Values estimated by a neural network for possibly hypothetical materials

ML-DFT-r2SCAN run on Sc4Ni2Hg5 (space group P2/m, no. 10) finished: P-wave velocity VP = 3.6 km/s
ML-DFT-r2SCAN run on Mn14Nb3Fe7Ge9 (space group P4mm, no. 99) finished: vibrational free energy at 200 K = 16 meV atom⁻¹
ML-DFT-r2SCAN run on La3Si2N4 (space group P63/m) finished: interband imaginary permittivity ε″ at 3 eV = 4.8
ML-DFT-r2SCAN run on TlF3 (space group R-3c, no. 167) finished: Frohlich coupling strength for holes = 9
ML-r²SCAN+rVV10 with HSE06 band edges run on cubic CdSe (110)/trigonal La2O3 (0001) heterojunction finished: ΔEc (CdSe relative to La2O3) = -2.8 eV
ML-r²SCAN+rVV10 run on MgO (100) grown on ScSb (110) [F-43m] finished: potential step due to the interface dipole = -1.5 eV
ML-DFT-r2SCAN run on Rb3NaW2O8 (space group Pbcn, no. 60) finished: mh* along c = 16 m₀
ML-DFT-r2SCAN run on AlPd4 (space group I4/m, no. 87) finished: TD derived from the average phonon frequency = 302 K